# Properties predicted by machine learning for real and hypothetical materials (not simulated directly)

[ML-DFT-r2SCAN] SiO2/HfO2 (amorphous, oxide dipole layer with Mg/Sm = 50/50) (remark: a learned potential made the glass; this method failed a lab check; the HfO2 is largely crystalline): threshold shift = -0.430 V
[ML-r2SCAN+rVV10] F-43m CdS(110) on F-43m ZnS(110) (remark: this method failed a lab check): work of separation = 0.74 J/m²